Machine-learning estimates, not calculations

Q: What does ML-predicted HSE06 give for C on As's site next to Ge on Ga's site in CuAu-I ordered InGaAs2 (P-4m2) (an ordered alloy)?
A: The energy gain upon C_As(-1) + Ge_Ga(+1) → C_As–Ge_Ga(0) is 0.37 eV.

Q: What does surrogate HSE06 give for the nearest-neighbour pair of Ge occupying one B site and As occupying one B site in cubic BN?
A: The energy gain upon As_B(0) + Ge_B(-1) → As_B–Ge_B(-1) is 1.58 eV.

Q: What does estimated HSE06 give for substitutional La on the Hf site as a nearest neighbour of the Si-on-O substitution in monoclinic HfO2 (P21/c)?
A: The charge-neutral pair binding energy is 3.15 eV.

Task: estimate the ML-predicted HSE06 result for boron on the silicon site paired with substitutional magnesium on the silicon sublattice in 4H-SiC (P63mc).
Answer: neutral complex dissociation energy 0.89 eV

Q: What does estimated HSE06 give for a complex of a silver atom occupying a calcium site and a rhenium atom occupying a calcium site in CaF2 (Fm-3m)?
A: The binding energy with pair and constituents neutral is 5.01 eV.

Q: What does estimated HSE06 give for a Cl interstitial beside P in place of one C atom in cubic diamond (C)?
A: The binding energy (Fermi level at mid-gap) is -0.21 eV.

Q: What does ML-predicted HSE06 give for Zn on the Ti sublattice directly beside the O_Ti substitutional defect in rutile TiO2?
A: The binding energy (positive if they attract) (O_Ti(+2) + Zn_Ti(-2) → O_Ti–Zn_Ti(0)) is 0.65 eV.

Q: What does ML-estimated HSE06 give for a single In vacancy with substitutional Sc on the In site as its nearest neighbour in bixbyite In2O3?
A: The reaction energy gain for Sc_In(0) + v_In(-3) → Sc_In–v_In(-3) is 0.14 eV.

Q: What does surrogate HSE06 give for P on Zn's site next to interstitial N in zinc-blende ZnS?
A: The stabilization energy of the pair in P_Zn(0) + N_i(-1) → P_Zn–N_i(-1) is 0.97 eV.

Q: What does surrogate HSE06 give for an As_Ge substitution paired with Nb in place of one Ge atom in diamond-cubic Ge (Fd-3m)?
A: The binding energy when E_F lies at the valence band's top is -0.09 eV.

Task: estimate the ML-estimated HSE06 result for a complex of substitutional Nb on the Ga sublattice and substitutional P on the O sublattice in β-Ga2O3 (C2/m).
Answer: association energy for Nb_Ga(+2) + P_O(-1) → Nb_Ga–P_O(+1) 1.25 eV

Task: estimate the estimated HSE06 result for a complex of the Be_Ga substitutional defect and B on the Ga sublattice at nearest-neighbour separation in InGaZnO4 (P2/m) (an ordered alloy).
Answer: fixed-charge binding energy (q = +1) 0.48 eV

Task: estimate the estimated HSE06 result for substitutional Sn on the Si sublattice paired with interstitial Mn in silicon.
Answer: binding energy of the pair in charge state +1 0.17 eV

Task: estimate the ML-HSE06 result for Cd occupying one Al site and the Se_O substitutional defect side by side in rhombohedral LaAlO3.
Answer: binding energy of the +3 complex 1.32 eV

Q: What does estimated HSE06 give for Be substituting for Si next to the H_i defect in SiGe, ordered as zinc blende (the real alloy is random)?
A: The pair binding energy for a Fermi level at mid-gap is 1.13 eV.

Q: What does estimated HSE06 give for Mo on Al's site next to interstitial C in α-Al2O3?
A: The binding energy for Mo_Al(+1) + C_i(+1) → Mo_Al–C_i(+2) is 0.31 eV.

Task: estimate the estimated HSE06 result for Se on N's site next to interstitial N in 2H-AlN.
Answer: energy released by the reaction Se_N(+1) + N_i(-1) → Se_N–N_i(0) 0.97 eV

Task: estimate the estimated HSE06 result for Na at a Zn site next to a C_i interstitial in wurtzite ZnO.
Answer: binding energy, neutral complex from neutral partners 2.74 eV

Task: estimate the ML-HSE06 result for Ga on Be's site next to interstitial Cu in α-BeO.
Answer: binding energy with the Fermi level at the valence band's top -1.65 eV

Task: estimate the ML-HSE06 result for a nearest-neighbor pair of a Hf atom occupying a Sc site and substitutional Al on the Sc sublattice in bixbyite Sc2O3.
Answer: binding energy with pair and constituents neutral 0.17 eV

Task: estimate the surrogate HSE06 result for a nearest-neighbor pair of a nickel interstitial and boron replacing a zinc atom in zinc-blende ZnSe.
Answer: binding energy for B_Zn(-1) + Ni_i(0) → B_Zn–Ni_i(-1) 0.59 eV

Task: estimate the estimated HSE06 result for the nearest-neighbour pair of C at an interstitial site and In on the Zr sublattice in monoclinic ZrO2.
Answer: energy released by the reaction In_Zr(-1) + C_i(-1) → In_Zr–C_i(-2) 0.06 eV

Q: What does ML-HSE06 give for Fe on Hf's site next to K on Zr's site in Hf0.5Zr0.5O2 in hafnia's polar orthorhombic form, with Hf and Zr in alternate (001) planes?
A: The charge-conserving binding energy for Fe_Hf(-1) + K_Zr(0) → Fe_Hf–K_Zr(-1) is 1.05 eV.

Q: What does estimated HSE06 give for a F_i interstitial paired with a Mn_i interstitial in zinc-blende InP?
A: The binding energy with the Fermi level at the conduction band's bottom is 0.36 eV.

Task: estimate the surrogate HSE06 result for the Li_Ga-Sn_Ga complex in ZB GaAs.
Answer: energy released by the reaction Li_Ga(-2) + Sn_Ga(+1) → Li_Ga–Sn_Ga(-1) 0.6 eV

Q: What does ML-estimated HSE06 give for Ba on Hf's site next to Ga on Hf's site in hafnon, HfSiO4?
A: The binding energy associated with Ba_Hf(0) + Ga_Hf(-1) → Ba_Hf–Ga_Hf(-1) is 1.18 eV.

Task: estimate the surrogate HSE06 result for Br on O's site next to Ga on Si's site in α-quartz SiO2.
Answer: binding energy with the Fermi level at the conduction band's bottom -0.16 eV

Q: What does ML-estimated HSE06 give for the Ca_La substitutional defect paired with Y occupying one La site at nearest-neighbour distance in hexagonal La2O3?
A: The energy released by the reaction Ca_La(-1) + Y_La(0) → Ca_La–Y_La(-1) is 0.08 eV.

Task: estimate the ML-HSE06 result for Mg on Ga's site next to Sr on Ga's site in wurtzite GaN.
Answer: binding energy of the complex formed via Mg_Ga(-1) + Sr_Ga(-1) → Mg_Ga–Sr_Ga(-2) -0.45 eV

Task: estimate the estimated HSE06 result for substitutional beryllium on the tin sublattice next to a niobium atom occupying a tin site in rutile SnO2 (P42/mnm).
Answer: binding energy for Be_Sn(0) + Nb_Sn(+1) → Be_Sn–Nb_Sn(+1) 0.52 eV

Q: What does estimated HSE06 give for O at a S site paired with Se replacing a S atom in 2H-WS2 (P63/mmc)?
A: The binding energy with pair and constituents neutral is 0.01 eV.

Task: estimate the ML-HSE06 result for the first-neighbour pair formed by the La-on-Cu substitution and N substituting for O in Cu2O (Pn-3m).
Answer: charge-conserving binding energy for La_Cu(+2) + N_O(-1) → La_Cu–N_O(+1) 1.48 eV